Fm-3m Al(100) on P4/nmm LiOH(001) by ML-r2SCAN+rVV10 with HSE06 band edges (remark: this method failed a lab check) → electron barrier 3.93 eV
F-43m ZnSe (110) covered by P213 CoSi (110) by ML-r2SCAN+rVV10 with HSE06 band edges (remark: this method failed a lab check) → electron barrier 0.80 eV